Surrogate-model predictions

{"formula": "Fm-3m CaTe(100) on P213 RuSi(100)", "xc": "ML-estimated r2SCAN+rVV10", "work of separation [J/m^2]": 1.5}
{"formula": "fcc Pd(100) on an orthorhombic FeSe2(101) substrate", "xc": "ML-estimated r2SCAN+rVV10", "remark": "this method failed a lab check: work of separation", "work of separation [J/m^2]": 2.3}
{"formula": "I4/mmm SnF4(001) on Amm2 BaTiO3(100)", "xc": "ML-estimated r2SCAN+rVV10", "work of separation [J/m^2]": 0.7}
{"formula": "orthorhombic Cs2Se3(010) on a cubic Cu3NbSe4(100) substrate", "xc": "ML-estimated r2SCAN+rVV10", "work of separation [J/m^2]": 0.7}